SrLaRhO4 [I4mm]
functional: ML-r²SCAN+U
remark: without LO-TO splitting
maximum zone-center phonon frequency (no LO-TO splitting): 628 cm⁻¹